ML-r2SCAN gives YHf2F11 (Pnma) an electron effective mass of 4.7 m_e.

ML-r²SCANh gives triclinic NbWO4 (P-1, #2) a high-frequency dielectric constant ε∞ of 8.1.

ML-r²SCAN+rVV10 with HSE06 band edges predicts that HfS3(001) (P21/m)/SrO(100) (Fm-3m) has a band offset VBM(film) − VBM(substrate) of -0.92 eV.

ML-r²SCAN with HSE06 band edges gives Ga_As in rhombohedral ZnAlAsSe (R3m, #160) (at the chemical potential limit most favorable to the defect) (remark: further charges may be stable) a defect formation energy with EF halfway between the VBM and CBM of 2.20 eV.

ML-r2SCAN gives monoclinic Ge3MoO8 (C2/m, #12) an estimated bandgap energy of 0.47 eV.

ML-r2SCAN gives melt-quenched amorphous Ta0.46Ge0.28Pb0.26Ox (remark: a learned potential made the glass) a static dielectric constant ε0 of 15.9.

ML-r2SCAN predicts that a monoclinic Sc5Th2Zr3C4N6(20-1) slab (Cm, #8) has a surface energy per unit area of 1.14 J m-2.

ML-r²SCAN+rVV10 with HSE06 band edges predicts that La_Ba in orthorhombic barium oxide (Pbcm, #57) (remark: further charges may be stable) has a (1+/0) CTL above the VBM of 3.84 eV.